# Properties predicted by machine learning (not simulated directly)

Co3V2O8 (Cmc21); ML-r2SCAN+U and HSE06; maximum thickness-shear electromechanical coupling coefficient k²: 0.2 %
Ge1 S2 Tl1 (Pnma, orthorhombic), point defect N_S; ML-r2SCAN+rVV10 with HSE06 band edges (remark: further charges may be stable); charge-state transition level (0/−) under the CBM: 1.56 eV
Rb4Sc3CrSnS10 (Pm); ML-r2SCAN shifted to the HSE06 gap with spin–orbit coupling; ideal PCE at 0.5 μm absorber thickness (direct transitions only): 17.1 %
Ca4Ir3S (Pmm2); ML-r²SCAN; Debye temperature T_D: 248 K